Estimates for ideal, clean interfaces

Crystal, Method, Remark, Work of separation W_sep [J m⁻²]
Ga2AsP(100) (P-4m2) [zincblende (110)]/PbS(100) (Fm-3m), ML-estimated r2SCAN+rVV10, -, 0.5
CrB(111) (Cmcm)/CuAl2(110) (I4/mcm), ML-estimated r2SCAN+rVV10, -, 3.2
RbO(011) (Immm)/AgAlTe2(110) (I-42d), ML-estimated r2SCAN+rVV10, -, 0.3
Fm-3m NaBr(110) on P21/c Ca3WO6(001), ML-estimated r2SCAN+rVV10, -, 0.6
P-3m1 MgAl2C2(10-11) on I-42d CuInS2(110), ML-estimated r2SCAN+rVV10, -, 0.9
NbIr3(100) (Pm-3m)/ZrO2(001) (P4_2/nmc), ML-estimated r2SCAN+rVV10, this method failed a lab check: work of separation, 2.7
Cu2MgSiSe4(010) (Pmn2_1)/YCuS2(100) (Pnma), ML-estimated r2SCAN+rVV10, -, 0.7
Cs2S3(010) (Cmc2_1)/BiI3(01-12) (R-3), ML-estimated r2SCAN+rVV10, -, 0.5
KAuO2(010) (Pmmm)/AgGaSe2(101) (I-42d), ML-estimated r2SCAN+rVV10, -, 0.3
P-3m1 Li2CeN2(0001) on P63mc GaN(0001)B, ML-estimated r2SCAN+rVV10, -, 2.4
Pt(001) on NaTaO3(010) (orthorhombic perovskite type), ML-estimated r2SCAN+rVV10, this method failed a lab check: a work of adhesion's change between two substrates, 1
MoO2(100) (P4_2/mnm)/La2O2Te(101) (I4/mmm), ML-estimated r2SCAN+rVV10, this method failed a lab check: work of separation, 1
YPt3(100) (Pm-3m)/MgGeAs2(001) (I-42d), ML-estimated r2SCAN+rVV10, this method failed a lab check: work of separation, 3.3
Pd20Te7(11-20) (R-3)/PtIn2(110) (Fm-3m), ML-estimated r2SCAN+rVV10, -, 2.1
YSe(100) (Fm-3m)/NbO(100) (Pm-3m), ML-estimated r2SCAN+rVV10, -, 2.1
I4/mcm CuAl2(101) on P-3m1 CaI2(0001), ML-estimated r2SCAN+rVV10, this method failed a lab check: work of separation, 0.2